Surrogate-model predictions

cubic BN, Cd_int with charge +2 by estimated HSE06 => migration barrier 1.85 eV
diamond cubic Si in Fd-3m, F on Si's site next to interstitial vanadium (V, which isn't a vacancy) by estimated HSE => E<sub>bind</sub> for neutral pair from neutral constituents (energy released on pairing) 2.52 eV
HfSiO4 in I41/amd, interstitial Bi in charge state +3, zircon-type by surrogate r2SCAN => diffusion barrier 1.35 eV
periclase (MgO), Na substituting for Mg beside a Ca_Mg substitution by estimated HSE06 => pair binding energy (Ca_Mg(+1) + Na_Mg(0) → Ca_Mg–Na_Mg(+1)) 0.34 eV
monoclinic ZrO2 in P21/c, complex of Ta substituting for Zr and Ga occupying one O site at nearest-neighbour separation by ML-HSE06 (remark: shallow levels aren't counted) => transition level for +6/+4 relative to the VBM 1.92 eV
wurtzite GaN, Zr_Ga-Zr_Ga complex by surrogate HSE06 => binding energy of the neutral pair -0.08 eV
diamond, Sn_C-Ni_i pair by surrogate HSE06 (remark: shallow levels aren't counted) => energy of the 0/-1 transition below the conduction band bottom 1.12 eV
tetragonal SrTiO3, Be_Ti-F_O pair by ML-HSE06 => neutral binding energy 2.69 eV